1. interface of Ba₀.₅Sr₀.₅TiO₃ with PbZr₀.₂₅Ti₀.₇₅O₃, strained to AgNbO₃ (001): an ML model of a dielectric-dependent hybrid + SOC (remark: this method failed a lab check) ΔEc (PbZr₀.₂₅Ti₀.₇₅O₃ relative to Ba₀.₅Sr₀.₅TiO₃) -0.03 eV
2. interface of calcium stannate with LaAl₀.₂₅Sc₀.₇₅O₃, strained to K₀.₅Ag₀.₅TaO₃ (001): an ML model of a dielectric-dependent hybrid + SOC (remark: this method failed a lab check) ΔEc (LaAl₀.₂₅Sc₀.₇₅O₃ relative to CaSnO₃) 2.22 eV